Neural-network predictions

SiO2/HfO2 (amorphous, oxide dipole layer with Nb/Sn = 50/50); ML-r2SCAN (remark: a learned potential made the glass; this method failed a lab check; the HfO2 is largely crystalline); Vth shift: -0.159 V
SiO2/HfO2 (amorphous, oxide dipole layer with Ce/Ti = 75/25); ML-r2SCAN (remark: a learned potential made the glass; this method failed a lab check; the HfO2 is largely crystalline); Vth shift: -0.449 V
amorphous SiO2/HfO2 with an oxide layer of 75% Ra and 25% Th; ML-r2SCAN (remark: a learned potential made the glass; this method failed a lab check; the HfO2 is largely crystalline); Vth shift: -0.943 V
SiO2/HfO2 (amorphous, oxide dipole layer with Sn/Ra = 75/25); ML-r2SCAN (remark: a learned potential made the glass; this method failed a lab check; the HfO2 is largely crystalline); Vth shift: -0.422 V
a-SiO2/a-HfO2 (Mo oxide layer, 3.6×10¹⁴ cations cm⁻²); ML-r2SCAN (remark: a learned potential made the glass; this method failed a lab check; the HfO2 is largely crystalline); Vth shift: -0.245 V
SiO2/HfO2 (amorphous, oxide dipole layer with In/Y = 50/50); ML-r2SCAN (remark: a learned potential made the glass; this method failed a lab check; the HfO2 is largely crystalline); Vth shift: -0.263 V
SiO2/HfO2 (amorphous, oxide dipole layer with Ca/Ba = 75/25); ML-r2SCAN (remark: a learned potential made the glass; this method failed a lab check; the HfO2 is largely crystalline); Vth shift: -1.045 V
SiO2/HfO2 (amorphous, oxide dipole layer with Ge/Bi = 75/25); ML-r2SCAN (remark: a learned potential made the glass; this method failed a lab check; the HfO2 is largely crystalline); Vth shift: -0.357 V
amorphous SiO2/HfO2 with an oxide layer of 75% Sr and 25% Ra; ML-r2SCAN (remark: a learned potential made the glass; this method failed a lab check; the HfO2 is largely crystalline); Vth shift: -1.192 V
amorphous SiO2/HfO2 with an oxide layer of 75% Sc and 25% Mg; ML-r2SCAN (remark: a learned potential made the glass; this method failed a lab check; the HfO2 is largely crystalline); Vth shift: -0.185 V
a-SiO2/a-HfO2 (Cs oxide layer, 3.6×10¹⁴ cations cm⁻²); ML-r2SCAN (remark: a learned potential made the glass; this method failed a lab check; the HfO2 is largely crystalline); Vth shift: -2.185 V
SiO2/HfO2 (amorphous, oxide dipole layer with Nd/Y = 50/50); ML-r2SCAN (remark: a learned potential made the glass; this method failed a lab check; the HfO2 is largely crystalline); Vth shift: -0.505 V